Surrogate-model predictions

Q: What does ML-r2SCAN+rVV10 give for rhombohedral Ga₂O₃(011̄2)/Sr₂B₂O₅(101)?
A: The work of separation per unit area is 1.12 J m-2.

Task: estimate the ML-r2SCAN+rVV10 result for NbTe₄(110)/Pt₅Se₄(001).
Answer: work of separation per unit area 0.53 J m-2

Task: estimate the ML-r2SCAN+rVV10 result for RuAl(110)/hexagonal MoTe₂(0001) (remark: this method failed a lab check: work of separation).
Answer: work of separation per unit area 1.45 J m-2

Task: estimate the ML-r2SCAN+rVV10 result for V(100)/Ta₅B₆(010).
Answer: work of separation per unit area 5.86 J m-2

Task: estimate the ML-r2SCAN+rVV10 result for BaPd(010)/BaI₂(001) (remark: this method failed a lab check: work of separation).
Answer: work of separation per unit area 0.45 J m-2

Task: estimate the ML-r2SCAN+rVV10 result for Pm-3m PdCu3(100) on P21/m HfSe3(001) (remark: this method failed a lab check: work of separation).
Answer: work of separation per unit area 1.47 J m-2

Task: estimate the ML-r2SCAN+rVV10 result for P63mc ZnO(11-20) on R-3m NaN3(01-12).
Answer: work of separation per unit area 0.59 J m-2

Task: estimate the ML-r2SCAN+rVV10 result for Fm-3m HoAs(100) on Fd-3m Pd13Te3(100).
Answer: work of separation per unit area 2.14 J m-2

Q: What does ML-r2SCAN+rVV10 give for Ga₄GeO₈(201̄)/BaZrO₃(100)?
A: The work of separation per unit area is 0.71 J m-2.

Q: What does ML-r2SCAN+rVV10 give for the Sr(001)/NaTaO₃(010) (orthorhombic perovskite type) interface (remark: this method failed a lab check: a work of adhesion's change between two substrates)?
A: The interface separation energy is 0.96 J m-2.

Task: estimate the ML-r2SCAN+rVV10 result for Pmc21 AlGaN2(100) [wurtzite (11-20)] on Immm RbO(011).
Answer: work of separation per unit area 0.51 J m-2

Task: estimate the ML-r2SCAN+rVV10 result for the RuAl(110)/LaInO₃(010) (orthorhombic perovskite type) interface (remark: this method failed a lab check: a work of adhesion's change between two substrates).
Answer: interface separation energy 2.55 J m-2

Task: estimate the ML-r2SCAN+rVV10 result for MgTe(101̄0)/NiF₂(100).
Answer: work of separation per unit area 0.5 J m-2

Task: estimate the ML-r2SCAN+rVV10 result for Fm-3m Pd(111) on Fd-3m LaNi2(111).
Answer: work of separation per unit area 3.67 J m-2

Task: estimate the ML-r2SCAN+rVV10 result for NiGe(101)/Sr₂NI(112̄0) (remark: this method failed a lab check: work of separation).
Answer: work of separation per unit area 1.25 J m-2

Q: What does ML-r2SCAN+rVV10 give for Co₂FeAl(110)/SrTiN₂(001) (remark: this method failed a lab check: work of separation)?
A: The work of separation per unit area is 1.06 J m-2.

Task: estimate the ML-r2SCAN+rVV10 result for Pm-3m Fe4N(110) on Immm CsO(011) (remark: this method failed a lab check: work of separation).
Answer: work of separation per unit area 0.45 J m-2

Q: What does ML-r2SCAN+rVV10 give for NbSi₂(0001)/Ba₃As₂O₈(0001) (remark: this method failed a lab check: work of separation)?
A: The work of separation per unit area is 0.62 J m-2.

Task: estimate the ML-r2SCAN+rVV10 result for Pm-3m Na3OCl(110) on R-3c LaAlO3(10-14).
Answer: work of separation per unit area 0.94 J m-2

Q: What does ML-r2SCAN+rVV10 give for SrMg₂Sb₂(0001)/rhombohedral MoS₂(0001)?
A: The work of separation per unit area is 0.39 J m-2.

Task: estimate the ML-r2SCAN+rVV10 result for the Au(001)/Y₂Si₂O₇(111) (thortveitite type) interface (remark: this method failed a lab check: a work of adhesion's change between two substrates).
Answer: interface separation energy 0.68 J m-2

Task: estimate the ML-r2SCAN+rVV10 result for YNiSb(110)/PrN(100).
Answer: work of separation per unit area 1.25 J m-2

Q: What does ML-r2SCAN+rVV10 give for Pm-3m SrMg(111) on Pmmn Ag3Sn(100)?
A: The work of separation per unit area is 1.62 J m-2.

Task: estimate the ML-r2SCAN+rVV10 result for TmAu(100)/Ge(100) (remark: this method failed a lab check: work of separation).
Answer: work of separation per unit area 2.63 J m-2

Q: What does ML-r2SCAN+rVV10 give for RuB₂(001)/cubic NbN(100)?
A: The work of separation per unit area is 2.66 J m-2.

Q: What does ML-r2SCAN+rVV10 give for P63/mmc CaIn2P2(0001) on F-43m BAs(111)B?
A: The work of separation per unit area is 1.85 J m-2.

Q: What does ML-r2SCAN+rVV10 give for Ir(111)/CuInO₂(112̄0) (remark: this method failed a lab check: work of separation)?
A: The work of separation per unit area is 1.79 J m-2.

Task: estimate the ML-r2SCAN+rVV10 result for NiSi(111)/BeSe(110) (remark: this method failed a lab check: work of separation).
Answer: work of separation per unit area 1.19 J m-2

Q: What does ML-r2SCAN+rVV10 give for CuAlTe₂(110)/ZnSb(010)?
A: The work of separation per unit area is 0.57 J m-2.

Task: estimate the ML-r2SCAN+rVV10 result for hexagonal La(0001)/α-W(111).
Answer: work of separation per unit area 3.37 J m-2

Task: estimate the ML-r2SCAN+rVV10 result for NbAu₂(112̄0)/Ag₂F(101̄0).
Answer: work of separation per unit area 2.3 J m-2

Task: estimate the ML-r2SCAN+rVV10 result for P63/mmc PtSb(10-10) on P-3m1 La2O2S(0001) (remark: this method failed a lab check: work of separation).
Answer: work of separation per unit area 0.45 J m-2